Estimates for ideal, clean interfaces

{"formula": "Im-3m Fe(110)/Fm-3m Li₂O(111)", "xc": "estimated r2SCAN+rVV10", "remark": "this method failed a lab check: work of separation", "ideal work of separation (W_sep) [J/m^2]": 0.6}
{"formula": "Fm-3m GeTe(100) on F-43m ZrCoBi(100)", "xc": "estimated r2SCAN+rVV10", "ideal work of separation (W_sep) [J/m^2]": 2}
{"formula": "P4/nmm LaOBr(001)/P6₃/mmc MoS₂(0001)", "xc": "estimated r2SCAN+rVV10", "ideal work of separation (W_sep) [J/m^2]": 0.2}
{"formula": "Pnma BaCeO3(001) on F-43m YNiSb(110)", "xc": "estimated r2SCAN+rVV10", "ideal work of separation (W_sep) [J/m^2]": 2}
{"formula": "P-6m2 TaN(10-10) on I4/mcm BaTe2(101)", "xc": "estimated r2SCAN+rVV10", "remark": "this method failed a lab check: work of separation", "ideal work of separation (W_sep) [J/m^2]": 0.7}
{"formula": "F-43m NbFeSb(110)/I-42d CuGaS₂(110)", "xc": "estimated r2SCAN+rVV10", "ideal work of separation (W_sep) [J/m^2]": 1.5}
{"formula": "Pnnm NiSb₂(010)/Im-3m Na(111)", "xc": "estimated r2SCAN+rVV10", "ideal work of separation (W_sep) [J/m^2]": 1.4}
{"formula": "P4₂/mnm GeO₂(110)/Ima2 Ba₂In₂O₅(100)", "xc": "estimated r2SCAN+rVV10", "ideal work of separation (W_sep) [J/m^2]": 2.2}
{"formula": "Pm-3m ScRh₃(100)/P6₃/mmc Tc(10-11)", "xc": "estimated r2SCAN+rVV10", "ideal work of separation (W_sep) [J/m^2]": 5.4}
{"formula": "Pnma Co₂Si(001)/Fm-3m ThGe(100)", "xc": "estimated r2SCAN+rVV10", "ideal work of separation (W_sep) [J/m^2]": 2.8}
{"formula": "Fe(110)/CaF₂(111) stack", "xc": "estimated r2SCAN+rVV10", "remark": "this method failed a lab check: a work of adhesion's change between two substrates", "separation work [J/m^2]": 0.6}
{"formula": "P6₃/mmc Tc(10-11)/P-31c Ti₃O(0001)", "xc": "estimated r2SCAN+rVV10", "ideal work of separation (W_sep) [J/m^2]": 5.8}